Estimates, from a fitted model

Columns: ML-estimated high-frequency dielectric constant; ML-estimated modulus of compression [GPa]; ML-estimated volume per atom [Å³]; ML-estimated formation enthalpy [eV/atom]; ML-estimated θ_D [K]
CuBa3O4 4.49 79 18.08 -2.39 290
Zr0.94Ti0.06SiO4 3.84 220 10.82 -3.49 720
Tl6SI6Br2 5.9 16 37.2 -0.55 92.9
SiV4S8 11.3 90 17.25 -1.07 399
ordered Cd0.5Zn0.5P2Si 9.3 90 20.0 -0.35 407
OsNbAs 17.5 210 16.50 -0.44 318
SrSe2Cl10 3.62 13 28.6 -1.03 165
Cu1.9Ni0.1O 6.8 120 12.68 -0.62 194